Rough figures, taken from calculations and perturbed at random.

The predicted unrelaxed interfacial separation energy per unit area for the crystalline ScZrC2/a-ZrO2 interface, with 7 interfacial O atoms per nm² (remark: a learned potential made the glass), using approximate r²SCAN, is about 3.73 J m-2.
Question: For the crystalline W/a-HfO2 interface (remark: a learned potential made the glass), what is the unrelaxed interfacial separation energy per unit area in approximate r²SCAN? Answer: about 2.7 J m-2.
For the unrelaxed interfacial separation energy per unit area for crystalline TaTiN2 on amorphous HfO2 with 7 O/nm² between them (remark: a learned potential made the glass), the approximate r²SCAN value is about 5.19 J m-2.
Using approximate r2SCAN+rVV10, we find that the unrelaxed separation energy per unit area for NiTe2/single-layer MoSSe (S side down) is about 0.20 J m-2.
According to approximate r2SCAN+rVV10, the unrelaxed separation energy per unit area for Ti(0001)/single-layer GaSe (remark: the sheet didn't stay whole) equals 5.5 J m-2.
At the approximate r2SCAN+rVV10 level, the unrelaxed separation energy per unit area for Cr(100)/single-layer Bi2Se3 (remark: the sheet didn't stay whole) is about 6.09 J m-2.
Approximate r²SCAN puts the unrelaxed interfacial separation energy per unit area for the Ni/a-ZrO2 interface (remark: a learned potential made the glass) at about 2.16 J m-2.
Approximate r²SCAN predicts the unrelaxed interfacial separation energy per unit area for the crystalline Hf3WC4/a-HfSiO4 interface (remark: a learned potential made the glass) to be about 1.01 J m-2.
The table lists the approximate r2SCAN+rVV10 unrelaxed separation energy per unit area for Nb(110)/single-layer MoSi2N4 as 0.20 J m-2.
